Machine-learning estimates, not calculations

[ML-estimated r2SCAN+rVV10] P6222 NbSi2(10-10) on I4/mmm Pt2Si(112): work of separation = 3.1 J/m²
[ML-estimated r2SCAN+rVV10] Ta₂C(0001) (P3̄m1)/Na₂PtO₂(010) (Immm) (remark: this method failed a lab check: work of separation): work of separation = 2 J/m²
[ML-estimated r2SCAN+rVV10] AgCu₂PS₄(010) (Pmn2₁)/ZrO₂(101) (P4₂/nmc): work of separation = 0.7 J/m²
[ML-estimated r2SCAN+rVV10] P63/mcm Hf5Al3N(10-10) on P-4m2 InGaP2(112) [zincblende (110)] (remark: this method failed a lab check: work of separation): work of separation = 2.3 J/m²
[ML-estimated r2SCAN+rVV10] MgAg(100) (Pm3̄m)/Mo₂B(211) (I4/mcm): work of separation = 2.6 J/m²
[ML-estimated r2SCAN+rVV10] Ir(100) (Fm3̄m)/CdCN₂(112̄0) (R3̄m) (remark: this method failed a lab check: work of separation): work of separation = 1.7 J/m²
[ML-estimated r2SCAN+rVV10] P63/mcm Zr5Al3C(0001) on Fddd TiGe2(001): work of separation = 3.2 J/m²
[ML-estimated r2SCAN+rVV10] I4/mmm Na2HgO2(001) on F-43m InSb(100): work of separation = 0.5 J/m²
[ML-estimated r2SCAN+rVV10] SmRh(110) (Pm3̄m)/YbSi₂(101̄1) (P6/mmm): work of separation = 2.4 J/m²
[ML-estimated r2SCAN+rVV10] MoSi₂(001) (I4/mmm)/HfO₂(010) (Pbca) (remark: this method failed a lab check: work of separation): work of separation = 1.9 J/m²
[ML-estimated r2SCAN+rVV10] ZrTe(101̄0) (P6̄m2)/Cu₂CdSnS₄(001) (I4̄2m) (remark: this method failed a lab check: work of separation): work of separation = 0.5 J/m²
[ML-estimated r2SCAN+rVV10] In₄Te₃(010) (Pnnm)/CdTe(110) (F4̄3m): work of separation = 0.3 J/m²
[ML-estimated r2SCAN+rVV10] CaTi₂O₄(001) (Cmcm)/InSb(100) (F4̄3m) (remark: this method failed a lab check: work of separation): work of separation = 1.3 J/m²
[ML-estimated r2SCAN+rVV10] TmAu(111) (Pm3̄m)/TaO₂(101) (P4₂/mnm): work of separation = 2.3 J/m²
[ML-estimated r2SCAN+rVV10] In(001) (I4/mmm)/GaSe(0001) (P6̄m2) (remark: this method failed a lab check: work of separation): work of separation = 0.3 J/m²
[ML-estimated r2SCAN+rVV10] Tc(101̄1) (P6₃/mmc)/SnO₂(100) (P4₂/mnm) (remark: this method failed a lab check: work of separation): work of separation = 3.1 J/m²